Machine-learning estimates, not calculations

crystal; theory; work of separation [J/m²]
Pd(100) on top of Hf2Te(001); ML-predicted r²SCAN+rVV10; 2.85